These calculated values have been blurred a little, so none is exact.

With approximate r²SCAN with HSE06 band edges, the Ec − EF at the interface for a MgAu contact to 6H-SiC(0001) (remark: this method failed its lab check) is about 0.7 eV.
Property: Ec − EF at the interface; system: an ErPt3 contact to ZnO(0001) (remark: this method failed its lab check; 4f levels left out); approximate r²SCAN with HSE06 band edges value: about -0.6 eV.
The Ec − EF at the interface that approximate r²SCAN with HSE06 band edges assigns to a CoGa contact to c-BN(110) (remark: this method failed its lab check) is 3.20 eV.
We consider P63/mmc Ti3Al(0001) on P-3m1 Sm2O2S(0001) (remark: this method failed a lab check: a barrier's change between two metals on one substrate; 4f levels left out), for which the approximate r²SCAN+rVV10 with HSE06 band edges Ec − EF at the interface is about 0.39 eV.
For a film of R-3m Bi4Se3(0001) on Pnma SrCaSn(001) (remark: this method failed a lab check: a barrier's change between two metals on one substrate), we find the approximate r²SCAN+rVV10 with HSE06 band edges Ec − EF at the interface to be about 0.09 eV.
